Surrogate-model predictions

## Fd-3m YRh2 (110)/P2/c InTaO4 (010) stack
ML-r2SCAN+rVV10 results
remark: this method failed a lab check: work of separation
ideal work of separation: 2.24 J/m²

## P63/mmc Er (10-10)/I41/amd YSi2 (001) stack
ML-r2SCAN+rVV10 results
ideal work of separation: 2.92 J/m²

## Pm-3m TmIn3 (100)/F-43m YPtSb (100) stack
ML-r2SCAN+rVV10 results
remark: this method failed a lab check: work of separation
ideal work of separation: 2.16 J/m²

## Pm-3m HoTl (110)/P-3m1 MgO2H2 (0001) stack
ML-r2SCAN+rVV10 results
remark: this method failed a lab check: work of separation
ideal work of separation: 0.71 J/m²

## P4132 Nb3Al2C (110)/Fd-3m Lu2Sn2O7 (110) stack
ML-r2SCAN+rVV10 results
remark: this method failed a lab check: work of separation
ideal work of separation: 2.48 J/m²

## I4/mmm Rb2CaH4(001) on Pnma ThS2(100)
ML-r2SCAN+rVV10 results
ideal work of separation: 0.24 J/m²

## Fm-3m TaC (100)/P21/c Pb2O3 (100) stack
ML-r2SCAN+rVV10 results
remark: this method failed a lab check: work of separation
ideal work of separation: 1.8 J/m²

## P-6m2 TaN (10-10)/P63/mmc Cr2AlC (0001) stack
ML-r2SCAN+rVV10 results
ideal work of separation: 3.79 J/m²

## Al (111)/B-terminated Mo2B (001) stack
ML-r2SCAN+rVV10 results
remark: this method has passed no lab check, and failed one on pairs that react
ideal work of separation: 3.18 J/m²

## P6/mmm NdGa2 (10-11)/Fm-3m BaF2 (111) stack
ML-r2SCAN+rVV10 results
remark: this method failed a lab check: work of separation
ideal work of separation: 0.68 J/m²

## Im-3m K (100)/Fm-3m ScB12 (110) stack
ML-r2SCAN+rVV10 results
ideal work of separation: 1.48 J/m²

## I4/mmm Gd2BiO2 (103)/Pm-3m TmTl (100) stack
ML-r2SCAN+rVV10 results
ideal work of separation: 2.16 J/m²

## P63/mmc Na3As (10-10)/R-3 ZnTiO3 (0001) stack
ML-r2SCAN+rVV10 results
ideal work of separation: 1.74 J/m²

## P21/m ZrTe3 (001)/P3121 AlAsO4 (01-12) stack
ML-r2SCAN+rVV10 results
remark: this method failed a lab check: work of separation
ideal work of separation: 0.45 J/m²

## P63/mmc LiO (11-20)/Pnma YFeO3 (001) stack
ML-r2SCAN+rVV10 results
ideal work of separation: 2.09 J/m²

## R-3 BiI3(0001) on R-3m KLaO2(0001)
ML-r2SCAN+rVV10 results
ideal work of separation: 0.27 J/m²